Machine-learning estimates, not calculations

Bi4O7 (010) covered by Co2MnSi (111) by surrogate r2SCAN+rVV10 (remark: this method failed a lab check: work of separation) => work of separation W_sep 2.59 J m⁻²
calcium chromate (101) covered by Al5C3N (0001) by surrogate r2SCAN+rVV10 => work of separation W_sep 0.83 J m⁻²
molybdenum phosphide (10-10) covered by hafnium diboride (10-11) by surrogate r2SCAN+rVV10 => work of separation W_sep 3.15 J m⁻²
palladium (110) covered by LaRh2 (100) by surrogate r2SCAN+rVV10 => work of separation W_sep 4.02 J m⁻²
potassium triselenide (010) covered by Bi2GeO5 (100) by surrogate r2SCAN+rVV10 => work of separation W_sep 0.77 J m⁻²
P63/mmc Ru(0001) on Fm-3m HoTe(100) by surrogate r2SCAN+rVV10 => work of separation W_sep 2.47 J m⁻²
chromium nitride (100) covered by Ba2ZnO3 (001) by surrogate r2SCAN+rVV10 => work of separation W_sep 1.54 J m⁻²
La2BiO2 (101) covered by magnesium (0001) by surrogate r2SCAN+rVV10 => work of separation W_sep 1.15 J m⁻²
magnesium germanium arsenide (110) covered by yttrium sesquicarbide (110) by surrogate r2SCAN+rVV10 (remark: this method failed a lab check: work of separation) => work of separation W_sep 2.04 J m⁻²
gold (111) covered by YbIn (111) by surrogate r2SCAN+rVV10 => work of separation W_sep 2.54 J m⁻²
TiAl(101) on In2O3(01−12) (corundum structure) by surrogate r2SCAN+rVV10 (remark: this method failed a lab check: a work of adhesion's change between two substrates) => work of separation W_sep 3.21 J m⁻²
TiAlN2 (001) [rock salt (100)] covered by lithium (110) by surrogate r2SCAN+rVV10 => work of separation W_sep 1.45 J m⁻²
neodymium hexaboride (111) covered by thorium mononitride (111) by surrogate r2SCAN+rVV10 => work of separation W_sep 2.63 J m⁻²
interface between vanadium (110) and lanthanum scandate (010) by surrogate r2SCAN+rVV10 (remark: this method failed a lab check: a work of adhesion's change between two substrates) => work of separation W_sep 2.21 J m⁻²
interface between Cu3Au (111) and aluminum fluoride (11−20) by surrogate r2SCAN+rVV10 (remark: this method failed a lab check: a work of adhesion's change between two substrates) => work of separation W_sep 0.3 J m⁻²
AlInAs2 (100) [zincblende (110)] covered by tantalum disulfide (0001) by surrogate r2SCAN+rVV10 (remark: this method failed a lab check: work of separation) => work of separation W_sep 0.62 J m⁻²
P21/c Pd7Se2(001) on Imm2 Cu2GeTe3(010) by surrogate r2SCAN+rVV10 => work of separation W_sep 1.23 J m⁻²
Pm-3m TmTl(100) on Fd-3m MgIn2S4(100) by surrogate r2SCAN+rVV10 (remark: this method failed a lab check: work of separation) => work of separation W_sep 3.23 J m⁻²
trititanium aluminide (10-10) covered by indium (001) by surrogate r2SCAN+rVV10 => work of separation W_sep 2.68 J m⁻²
interface between copper (001) and boron oxide (01−11) by surrogate r2SCAN+rVV10 (remark: this method failed a lab check: a work of adhesion's change between two substrates) => work of separation W_sep 0.36 J m⁻²
Ti2InN (0001) covered by LaPt2 (110) by surrogate r2SCAN+rVV10 => work of separation W_sep 4.08 J m⁻²
La(001) on BeO(11−20) (wurtzite structure) by surrogate r2SCAN+rVV10 (remark: this method failed a lab check: a work of adhesion's change between two substrates) => work of separation W_sep 0.86 J m⁻²
F-43m LiAlSi(110) on R-3c LaAlO3(11-20) by surrogate r2SCAN+rVV10 => work of separation W_sep 1.59 J m⁻²
P63/mmc Nb2AlC(0001) on Cmmm Ta5B6(010) by surrogate r2SCAN+rVV10 => work of separation W_sep 6.3 J m⁻²
β-Co (111) covered by dimolybdenum carbide (010) by surrogate r2SCAN+rVV10 => work of separation W_sep 4.44 J m⁻²
hexagonal cadmium selenide (10-10) covered by tin (110) by surrogate r2SCAN+rVV10 (remark: this method failed a lab check: work of separation) => work of separation W_sep 0.58 J m⁻²
P-3m1 PtSe2(0001) on F-43m GaP(111)B by surrogate r2SCAN+rVV10 (remark: this method failed a lab check: work of separation) => work of separation W_sep 0.52 J m⁻²
tungsten carbide (10-10) covered by TaIr3 (110) by surrogate r2SCAN+rVV10 => work of separation W_sep 5.29 J m⁻²
arsenic telluride (001) covered by hafnium (10-10) by surrogate r2SCAN+rVV10 (remark: this method failed a lab check: work of separation) => work of separation W_sep 3.18 J m⁻²
Fm-3m NaBr(100) on Fm-3m CrN(100) by surrogate r2SCAN+rVV10 => work of separation W_sep 0.46 J m⁻²
P-421c Pd4S(110) on P3121 Te(10-10) by surrogate r2SCAN+rVV10 (remark: this method failed a lab check: work of separation) => work of separation W_sep 2.21 J m⁻²
Cd(0001) on LaPO4(010) (monazite structure) by surrogate r2SCAN+rVV10 (remark: this method failed a lab check: a work of adhesion's change between two substrates) => work of separation W_sep 0.35 J m⁻²